{"compound": "beta-Ca3Al2N4", "system": "carbon-for-nitrogen substitution (CN)", "method": "ML-hybrid DFT (HSE06)", "remark": "further charges may be stable", "transition level above valence band (0/-1) [eV]": 1.4}
{"compound": "Sn(100) (I4_1/amd)/Dy2O3(110) (Ia-3)", "method": "ML-r2SCAN+rVV10", "remark": "this method failed a lab check", "work of separation [J/m²]": 0.8}
{"compound": "Si0.3Se0.62S0.08 glass", "method": "ML-r2SCAN+rVV10", "remark": "a learned potential made the glass", "density [g/cm³]": 3.1}
{"compound": "stack with a mixed oxide of dysprosium (50%) and gadolinium (50%) between amorphous SiO2 and amorphous HfO2", "method": "ML-DFT (r2SCAN)", "remark": "a learned potential made the glass; this method failed a lab check; the HfO2 is largely crystalline", "threshold shift [V]": -0.42}
{"compound": "Al4In2Te3Se2S4", "space_group": "I4_1md", "method": "ML-hybrid DFT (HSE06)", "electronic permittivity": 5.3}
{"compound": "film of Au2Bi on O-terminated diamond(100)", "method": "ML-r2SCAN with HSE06 band edges", "remark": "this method failed a lab check", "electron barrier [eV]": 2.6}
{"compound": "TiMn3InHg2O11", "space_group": "C2/m", "method": "ML-DFT (r2SCAN)", "formation energy [eV per atom]": -1.8}
{"compound": "C2/m NbAs2(001) on P63/mmc BaAgSb(10-10), fit 2", "method": "ML-r2SCAN+rVV10", "remark": "this method failed a lab check", "work of separation [J/m²]": 1.3}
{"compound": "ZnPdO2", "space_group": "I-42m", "method": "ML-hybrid DFT (HSE06)", "estimated band gap [eV]": 2.0}
{"compound": "amorphous Si81Sc19 oxynitride with 40% N", "method": "ML-hybrid DFT (HSE06)", "remark": "a learned potential made the glass", "estimated gap with tail states [eV]": 4.2}
{"compound": "Sc3Zn2In2Sb3Te12(10-11) surface", "space_group": "R3m", "system": "from the bulk band edges", "method": "ML-hybrid DFT (HSE06)", "ionization energy [eV]": 4.8}
{"compound": "Rb3As4PS3O7", "space_group": "P1", "system": "at T = 300 K", "method": "ML-DFT (r2SCAN)", "isotopically pure lattice thermal conductivity [W/(m K)]": 0.4}
{"compound": "AuScTe3(10-11) surface", "space_group": "P6_3/mmc", "method": "ML-r2SCAN+rVV10", "surface energy [J/m²]": 0.3}
{"compound": "manganese aluminum(110) surface", "space_group": "Pm-3m", "method": "ML-BEEF-vdW, on RPBE's structures", "adsorption energy of O by BEEF-vdW [eV]": -1.0}
{"compound": "AsSO5", "space_group": "P-1", "method": "ML-r2SCAN+U", "remark": "without LO-TO splitting", "highest zone-center phonon [cm⁻¹]": 1224}
{"compound": "CaLaAgSe3", "space_group": "Cmcm", "method": "ML-r2SCAN+rVV10", "bulk modulus [GPa]": 48}